ML-r²SCAN gives Mn14Al3Zn3 (C2/m) an unscreened plasma frequency of 2.25 eV.
ML-r²SCAN predicts that FNi5 (Cmmm) has an unscreened plasma frequency of 4.27 eV.
ML-r²SCAN gives La6V3Ru16 (P213) an unscreened plasma frequency of 1.91 eV.
ML-r²SCAN gives ordered YIr2Ga1.5Al0.5 (P-4m2) an unscreened plasma frequency of 4.02 eV.